# Neural-network predictions for materials that may not exist (not first-principles results)

[ML-r2SCAN] Cu₅PaY₃K₂S₁₀ [P1, No. 1]: hole mass = 13.2 m_e
[ML-r2SCAN+rVV10] NbAgBaSe₄ [Amm2, No. 38]: hole mass = 1.03 m_e
[ML-r2SCAN+rVV10] NaSbTe2 [R-3m]: hole mass = 0.72 m_e
[ML-r2SCAN+U] Cr₃AlMn₂O₈ [R3̄m, No. 166]: hole mass = 4.6 m_e
[ML-r2SCAN+rVV10] Tl2Mg3Cl8 [C2/m]: hole mass = 1.48 m_e
[ML-r2SCAN+rVV10] PaCa₂Cs₃S₆ [Pmma, No. 51]: hole mass = 2.15 m_e
[ML-r2SCAN+rVV10] C₁₆H₆Se₆ [C2/c, No. 15]: hole mass = 2.96 m_e
[ML-r2SCAN+rVV10] MgCaBaSbAs [Cmc2₁, No. 36]: hole mass = 0.52 m_e
[ML-r2SCAN] W₂ScAgO₈ [C2/c, No. 15]: hole mass = 4.1 m_e
[ML-r2SCAN+rVV10] GaAlP2O8 [I4/mmm]: hole mass = 2.06 m_e
[ML-r2SCAN+U] CoYbCsO₃ [I4̄3m, No. 217]: hole mass = 5.0 m_e
[ML-r2SCAN+rVV10] Ti₁₁Bi₂Pb₃₅O₇₂ [Pm, No. 6]: hole mass = 3.5 m_e
[ML-r2SCAN+rVV10] C₁₆H₃₀Al₂N₂O₂ [P1̄, No. 2]: hole mass = 8.1 m_e
[ML-r2SCAN+rVV10] TiNiCa₂O₅ [P4mm, No. 99]: hole mass = 1.28 m_e
[ML-r2SCAN] Ca2Pd3O8 [C2/m]: hole mass = 4.0 m_e
[ML-r2SCAN] NaPF₆ [R3̄, No. 148]: hole mass = 21.0 m_e